Surrogate-model predictions for possibly hypothetical materials

With ML-DFT (r2SCAN), we obtain for Sr7LaAl7CuAg8 in Amm2 a shear modulus of 20.8 GPa. With ML-DFT (r2SCAN), we obtain for Ni<sub>3</sub>O deposited on a-HfO<sub>2</sub> (remark: a learned potential made the glass; this method failed a lab check) an effective work function of 4.30 eV. Calculations on CoNi2Cu2 in R-3m with ML-revTPSS yield an estimated band gap of 0.00 eV. With ML-DFT (r2SCAN), we obtain for tetragonal Au<sub>5</sub>InGe in P4/mmm an estimated band gap of 0.00 eV. Calculations on rhombohedral Ac<sub>2</sub>Bi<sub>2</sub>Te in R-3m with ML-r²SCAN+D4 yield a bulk modulus of 43.4 GPa. Calculations on amorphous 53.6SiO<sub>2</sub>·15La<sub>2</sub>O<sub>3</sub>·15.7Ta<sub>2</sub>O<sub>5</sub>·15.7TiO<sub>2</sub> with ML-DFT (r2SCAN) (remark: a learned potential made the glass) yield a formation energy of -3.15 eV/atom. Calculations on the (201) surface of Er2Pt9In3 in C2/c with ML-RPBE yield an adsorption energy of O by RPBE of 0.42 eV. With ML-DFT (r2SCAN), we obtain for monoclinic PdAlTe<sub>4</sub> in C2/m a shear modulus of 17.2 GPa. Calculations on the O-terminated diamond(111)/PdCu<sub>3</sub> interface with ML-r²SCAN with HSE06 band edges (remark: this method failed a lab check) yield an electron barrier of 4.00 eV. With ML-r²SCAN+rVV10 with HSE06 band edges, we obtain for ε-GaSe(0001) on SrZnF<sub>4</sub>(001) a valence offset (film less substrate) of 4.51 eV. Calculations on K deposited on a-SiO<sub>2</sub> with ML-DFT (r2SCAN) (remark: a learned potential made the glass; this method failed a lab check) yield an effective work function of 2.94 eV. With ML-DFT (r2SCAN), we obtain for the point defect V<sub>N</sub><sup>0</sup> in tetragonal Ca<sub>3</sub>Fe<sub>4</sub>Ge<sub>4</sub>N<sub>3</sub> in I4/mmm (under nitrogen-rich conditions) a formation energy of 1.73 eV. Calculations on rhombohedral LiPuO<sub>3</sub> in R3c with ML-hybrid DFT (HSE06) yield an estimated band gap of 2.40 eV. With ML-r²SCAN with hybrid band edges, we obtain for amorphous Lu0.9Al0.1O1.5 on monolayer WSe2 (remark: a learned potential made the glass; this method failed a lab check) an electron barrier of 2.39 eV. Calculations on the In<sub>0.125</sub>Ga<sub>0.875</sub>As/In<sub>0.1875</sub>Al<sub>0.3125</sub>Ga<sub>0.5</sub>P heterojunction (substrate: GaAs(001)) with ML-HSE06 + SOC (remark: this method failed a lab check) yield an electron barrier from the first layer into the second of 0.24 eV. Calculations on a stack with a mixed oxide of silver (50%) and germanium (50%) between amorphous SiO<sub>2</sub> and amorphous HfO<sub>2</sub> with ML-DFT (r2SCAN) (remark: a learned potential made the glass; this method failed a lab check; the HfO2 is largely crystalline) yield a threshold shift of -0.710 V.